Surrogate-model predictions

Cr₅B₃(001) (I4/mcm) on a Sr₃Ti₂O₇(001) (I4/mmm) substrate by ML-predicted r2SCAN+rVV10 (remark: this method failed a lab check: work of separation) => work of separation 1.71 J/m²
FeSn(0001) (P6/mmm) on a Na₃Sb(101̄0) (P6₃/mmc) substrate by ML-predicted r2SCAN+rVV10 (remark: this method failed a lab check: work of separation) => work of separation 0.72 J/m²